| crystal | space group | functional | double refraction at long wavelengths |
|---|---|---|---|
| monoclinic Rb2LaBiSe4 | #10 | ML-r2SCAN shifted to the HSE06 gap + spin-orbit coupling | 0.3 |
| monoclinic C10H10O2S2 | #15 | ML-r2SCAN+rVV10 shifted to the HSE06 gap | 0.25 |
| monoclinic K3Rb3BeZn2Br12 | #11 | ML-r2SCAN+rVV10 shifted to the HSE06 gap | 0.013 |
| orthorhombic Ca2HfO4 | #55 | ML-r2SCAN shifted to the HSE06 gap | 0.05 |
| monoclinic HgIF | #11 | ML-r2SCAN+rVV10 shifted to the HSE06 gap | 0.5 |
| hexagonal CsNiCl3 | #194 | ML-r2SCAN+U shifted to the HSE06 gap | 0.023 |
| triclinic CsLiSrAs2O7 | #2 | ML-r2SCAN shifted to the HSE06 gap | 0.020 |
| FrBe2(ClO3)F2 | R32 | ML-r2SCAN shifted to the HSE06 gap | 0.07 |
| tetragonal ordered SiTe0.5S1.5 | #98 | ML-r2SCAN+rVV10 shifted to the HSE06 gap | 0.11 |
| monoclinic AgNb3O8 | #14 | ML-r2SCAN shifted to the HSE06 gap | 0.10 |
| orthorhombic K2ZrS3 | #63 | ML-r2SCAN+rVV10 shifted to the HSE06 gap | 0.18 |
| Mg14Tl2Zn17Te7Se25 | C2 | ML-r2SCAN+rVV10 shifted to the HSE06 gap | 0.03 |
| Zn3Ga2Te6 | R3 | ML-r2SCAN shifted to the HSE06 gap | 0.026 |
| monoclinic LiGaTeO5 | #15 | ML-r2SCAN shifted to the HSE06 gap | 0.04 |
| AlCdGaSe3S | I-4 | ML-r2SCAN shifted to the HSE06 gap | 0.018 |
| tetragonal Rb2NiF5 | #123 | ML-r2SCAN+U shifted to the HSE06 gap | 0.10 |
| monoclinic Ti14O16(SO2)(SO4)4 | #5 | ML-r2SCAN shifted to the HSE06 gap | 0.19 |
| orthorhombic Cs6K3YAs4 | #72 | ML-r2SCAN+rVV10 shifted to the HSE06 gap | 0.07 |
| tetragonal YAlOSe2 | #129 | ML-r2SCAN shifted to the HSE06 gap | 0.11 |
| trigonal InSiSe3 | #162 | ML-r2SCAN+rVV10 shifted to the HSE06 gap | 0.25 |
| monoclinic Ra2Ca(BO3)2 | #12 | ML-r2SCAN shifted to the HSE06 gap | 0.07 |
| rhombohedral NaAsF6 | #148 | ML-r2SCAN+rVV10 shifted to the HSE06 gap | 0.0024 |
| monoclinic Rb6IBr2Cl3 | #12 | ML-r2SCAN+rVV10 shifted to the HSE06 gap | 0.0026 |
| monoclinic Mg3(TeO3)2Cl2 | #12 | ML-r2SCAN+rVV10 shifted to the HSE06 gap | 0.12 |
| monoclinic CsCrOBr4 | #12 | ML-r2SCAN+U+rVV10 shifted to the HSE06 gap | 0.6 |
| monoclinic PdMn5O12 | #12 | ML-r2SCAN+U+rVV10 shifted to the HSE06 gap | 0.5 |
| C4H6O2Ru2 | P-1 | ML-r2SCAN+rVV10 shifted to the HSE06 gap | 0.3 |
| tetragonal DyFeO4 | #98 | ML-r2SCAN+U shifted to the HSE06 gap | 0.3 |
| triclinic LiCoBr2Cl | #2 | ML-r2SCAN+U+rVV10 shifted to the HSE06 gap | 0.05 |
| monoclinic K2GaTlBr6 | #12 | ML-r2SCAN+rVV10 shifted to the HSE06 gap | 0.03 |
| tetragonal CuSeO4 | #88 | ML-r2SCAN shifted to the HSE06 gap | 0.07 |
| triclinic Cd2CuBi4WF32 | #2 | ML-r2SCAN+rVV10 shifted to the HSE06 gap | 0.027 |